These calculated values have been blurred a little, so none is exact

Task: estimate the approximate HSE06 result for a S–N defect pair (S_O–N_O) in beta-Ga₂O₃.
Answer: association energy for (N_O-S_O)••• formed from N_O• + S_O•• (isolated defects minus complex) 1.22 eV

Task: estimate the approximate HSE06 result for Nb on Hf's site next to Sr on Hf's site in monoclinic HfO2 (space group P21/c).
Answer: association energy for (Nb_Hf-Sr_Hf)′ formed from Nb_Hf• + Sr_Hf′′ (isolated defects minus complex) 1.05 eV

Q: What does approximate HSE06 give for a strontium divacancy (Va_Sr–Va_Sr) in tetragonal SrTiO₃ (space group I4/mcm) (remark: sensitive to the host's soft mode; the perfect host can distort, which the reference lacks; v_Sr–v_Sr(-4) may not be converged)?
A: The association energy for (Va_Sr-Va_Sr)′′′′ formed from Va_Sr′′ + Va_Sr′′ (isolated defects minus complex) is 0.03 eV.

Q: What does approximate HSE06 give for an Y–Si defect pair (Y_Al–Si_Al) in alpha-Al₂O₃?
A: The association energy for (Si_Al-Y_Al)′ formed from Si_Al′ + Y_Al× (isolated defects minus complex) is 0.79 eV.

Q: What does approximate HSE06 give for an Al–Al defect pair (Al_Si–Al_Si) in β-SiC (remark: Al_Si(0) may not be converged)?
A: The association energy for p-type limit, EF = Ev (isolated defects minus complex) is 0.01 eV.

Q: What does approximate HSE06 give for Al on Ga's site next to Mn on Ga's site in wurtzite GaN (space group P63mc)?
A: The association energy for p-type limit, EF = Ev (isolated defects minus complex) is -0.04 eV.

Q: What does approximate HSE06 give for a vacancy–Cl defect pair (Va_O–Cl_O) in baddeleyite (ZrO₂)?
A: The association energy for (Cl_O-Va_O)• formed from Cl_O• + Va_O× (isolated defects minus complex) is 0.54 eV.

Q: What does approximate HSE06 give for a Sn–Al defect pair (Sn_Si–Al_Si) in alpha-quartz SiO₂ (space group P3₂21)?
A: The association energy for (Al_Si-Sn_Si)′ formed from Al_Si′ + Sn_Si× (isolated defects minus complex) is -0.19 eV.

Task: estimate the approximate HSE06 result for Ga on Si's site next to interstitial F in diamond cubic Si (space group Fd-3m).
Answer: association energy for neutral defects (isolated defects minus complex) 1.91 eV

Q: What does approximate HSE06 give for a nitrogen–aluminum divacancy (Va_N–Va_Al) in w-AlN (remark: v_Al can rearrange into a lower defect)?
A: The association energy for (Va_Al-Va_N)′′ formed from Va_Al′′′ + Va_N• (isolated defects minus complex) is 2.91 eV.

Q: What does approximate HSE06 give for Al on Zr's site next to La on Hf's site in HfZrO4 (space group Pc) (an ordered alloy) (remark: the host may rearrange around Al_Zr–La_Hf(0))?
A: The association energy for (Al_Zr-La_Hf)× formed from Al_Zr× + La_Hf× (isolated defects minus complex) is 1.7 eV.

Q: What does approximate HSE06 give for Re on Mo's site next to a vacancy of S in 2H-MoS2 (space group P63/mmc) (remark: the donor level of Re_Mo is probably too deep)?
A: The association energy for (Re_Mo-Va_S)• formed from Re_Mo• + Va_S× (isolated defects minus complex) is 0.1 eV.